Sr₃V(CO₃)₃ (R3̄, no. 148), at 300 K; ML-r2SCAN+U; median MFP of heat-carrying phonons 10 nm
La3Nd4Fe3Ru3O24 (Pc), at 300 K; ML-DFT-r2SCAN; median MFP of heat-carrying phonons 32 nm
Al₄CrInTe₇ (R3c, no. 161), at 300 K; ML-DFT-r2SCAN; median MFP of heat-carrying phonons 54 nm
Tl₂PdBr₄ (P4/mmm, no. 123), at 300 K; ML-r2SCAN+rVV10; median MFP of heat-carrying phonons 9 nm
Zn₄TeO₂S (I4̄2m, no. 121), at 300 K; ML-DFT-r2SCAN; median MFP of heat-carrying phonons 110 nm
InMo₃H₃IO₇ (P2/m, no. 10), at 300 K; ML-r2SCAN+rVV10; median MFP of heat-carrying phonons 28 nm
Na₉Sr₂SbAs₃Au (P1, no. 1), at 300 K; ML-r2SCAN+rVV10; median MFP of heat-carrying phonons 13 nm
InSiP₃ (Pnma, no. 62), at 300 K; ML-DFT-r2SCAN; median MFP of heat-carrying phonons 25 nm
Te8Mo7WSe8 (C2/m), at 300 K; ML-r2SCAN+rVV10; median MFP of heat-carrying phonons 116 nm
Sr8Fe2Ni2O13 (C2/m), at 300 K; ML-r2SCAN+U; median MFP of heat-carrying phonons 20 nm
NdBr3 (Cmcm), at 300 K; ML-r2SCAN+rVV10; median MFP of heat-carrying phonons 15 nm
Li₂CoSnS₄ (I4̄2m, no. 121), at 300 K; ML-DFT-r2SCAN; median MFP of heat-carrying phonons 96 nm
Mo₂ScAcO₆ (R3, no. 146), at 300 K; ML-r2SCAN+U; median MFP of heat-carrying phonons 78 nm
GaTiO3 (Cmcm), at 300 K; ML-r2SCAN+U; median MFP of heat-carrying phonons 60 nm
BaSc₂S₄ (Pnma, no. 62), at 300 K; ML-DFT-r2SCAN; median MFP of heat-carrying phonons 35 nm
BaCd₂AsP (I4₁md, no. 109), at 300 K; ML-DFT-r2SCAN; median MFP of heat-carrying phonons 24 nm